## Ca1 Ni3 O12 Zr4 (R32, #155)
ML-r2SCAN+U shifted to the HSE06 gap results
linear absorption coefficient (direct transitions, 589 nm): 0.0 per μm

## K2 La1 O4 Rh1 (P2/m, #10)
ML-r2SCAN shifted to the HSE06 gap results
linear absorption coefficient (direct transitions, 589 nm): 0.0 per μm

## Br1 Ga2 H1 S2 (Cm, #8)
ML-r2SCAN shifted to the HSE06 gap with spin–orbit coupling results
linear absorption coefficient (direct transitions, 589 nm): 0.0 per μm

## Cd1 Ga1 Mg2 Na3 P4 (P21, #4)
ML-r2SCAN+rVV10 shifted to the HSE06 gap results
linear absorption coefficient (direct transitions, 589 nm): 0.7 per μm

## Ag1 F5 Rb2 (P4/mmm, #123)
ML-r2SCAN shifted to the HSE06 gap results
linear absorption coefficient (direct transitions, 589 nm): 0.0 per μm

## Br3 I1 Na2 Pd1 (Amm2, #38)
ML-r2SCAN+rVV10 shifted to the HSE06 gap results
linear absorption coefficient (direct transitions, 589 nm): 0.1 per μm

## Br4 K2 Na1 Tl1 (P2/m, #10)
ML-r2SCAN+rVV10 shifted to the HSE06 gap results
linear absorption coefficient (direct transitions, 589 nm): 0.0 per μm

## KAsSe2 (Pc)
ML-r2SCAN+rVV10 shifted to the HSE06 gap results
linear absorption coefficient (direct transitions, 589 nm): 0.1 per μm

## C38H32I4Si2 (P-1)
ML-r2SCAN+rVV10 shifted to the HSE06 gap results
linear absorption coefficient (direct transitions, 589 nm): 0.0 per μm

## Ba1 F9 Pd3 (Cc, #9)
ML-r2SCAN shifted to the HSE06 gap results
linear absorption coefficient (direct transitions, 589 nm): 1.7 per μm

## CaSrMnS3 (Cmcm)
ML-r2SCAN+rVV10 shifted to the HSE06 gap results
linear absorption coefficient (direct transitions, 589 nm): 0.0 per μm

## Mg15O28 (P-1)
ML-r2SCAN+U shifted to the HSE06 gap results
linear absorption coefficient (direct transitions, 589 nm): 0.0 per μm

## C12H28N4O2As2 (P-1, #2)
ML-r2SCAN+rVV10 shifted to the HSE06 gap results
linear absorption coefficient (direct transitions, 589 nm): 0.0 per μm

## Li1 O6 Os1 Sr3 (R-3c, #167)
ML-r2SCAN shifted to the HSE06 gap results
linear absorption coefficient (direct transitions, 589 nm): 0.0 per μm

## Ag1 Ba3 Te6 U1 (P21, #4)
ML-r2SCAN+rVV10 shifted to the HSE06 gap results
linear absorption coefficient (direct transitions, 589 nm): 18.0 per μm

## Na2 Pu1 Sc1 Te4 (P2/m, #10)
ML-r2SCAN+rVV10 shifted to the HSE06 gap results
linear absorption coefficient (direct transitions, 589 nm): 4.2 per μm

## O5 W1 Zr1 (C2/c, #15)
ML-r2SCAN shifted to the HSE06 gap results
linear absorption coefficient (direct transitions, 589 nm): 0.0 per μm

## Al1 Bi1 Se3 (Ama2, #40)
ML-r2SCAN+rVV10 shifted to the HSE06 gap results
linear absorption coefficient (direct transitions, 589 nm): 0.0 per μm

## cobalt dicyanamide (CoC4N6) (Pnnm, #58)
ML-r2SCAN shifted to the HSE06 gap results
linear absorption coefficient (direct transitions, 589 nm): 0.0 per μm

## Ba2 Mg1 O6 Y2 (R-3m, #166)
ML-r2SCAN shifted to the HSE06 gap results
linear absorption coefficient (direct transitions, 589 nm): 0.0 per μm

## C16H16BFeP (P-1)
ML-r2SCAN+rVV10 shifted to the HSE06 gap results
linear absorption coefficient (direct transitions, 589 nm): 0.0 per μm

## RbNa2Au3P2 (R32)
ML-r2SCAN+rVV10 shifted to the HSE06 gap results
linear absorption coefficient (direct transitions, 589 nm): 27.0 per μm

## C12H11RbN2O2W (P-1, #2)
ML-r2SCAN+rVV10 shifted to the HSE06 gap results
linear absorption coefficient (direct transitions, 589 nm): 0.0 per μm

## Ag1 O3 Te1 Tl1 (Iba2, #45)
ML-r2SCAN shifted to the HSE06 gap results
linear absorption coefficient (direct transitions, 589 nm): 0.0 per μm